Mg15TaSi16O48 [Cm]; ML-DFT (r2SCAN); shear modulus G: 114 GPa
tetragonal AlCd2Pd2Rh2Se [P42/mnm]; ML-DFT (r2SCAN); shear modulus G: 36 GPa
orthorhombic Cs10Mn3Pd2F40 [Pnma]; ML-r²SCAN+rVV10; shear modulus G: 8 GPa
orthorhombic Gd3InO6 [Cmc21]; ML-DFT (r2SCAN); shear modulus G: 54 GPa
monoclinic C11H14ClN3O [P21]; ML-r²SCAN+rVV10; shear modulus G: 5 GPa
tetragonal SrPt4In6 [I-42m]; ML-DFT (r2SCAN); shear modulus G: 44 GPa
U2RhSn3 [P6/mmm]; ML-DFT (r2SCAN); shear modulus G: 44 GPa
hexagonal Hf3W10C13 [P63/mmc]; ML-DFT (r2SCAN); shear modulus G: 240 GPa
orthorhombic Ni2CrSc4N7 [Amm2]; ML-r²SCAN+rVV10; shear modulus G: 111 GPa
monoclinic W3CrP8 [Cm]; ML-DFT (r2SCAN); shear modulus G: 137 GPa
monoclinic Ca2SrWO6 [P21/c]; ML-r²SCAN+U; shear modulus G: 61 GPa
orthorhombic MgAgHg [Ima2]; ML-DFT (r2SCAN); shear modulus G: 21 GPa
tetragonal Ba6Mg45Al4Sn2 [P-4]; ML-r²SCAN+rVV10; shear modulus G: 22 GPa
cubic BeH7C7SeBr3 [P213]; ML-r²SCAN+rVV10; shear modulus G: 5 GPa
tetragonal HfCuAl2 [P4/mmm]; ML-DFT (r2SCAN); shear modulus G: 83 GPa
rhombohedral SrCa7Cr6O14 [R-3]; ML-r²SCAN+U; shear modulus G: 77 GPa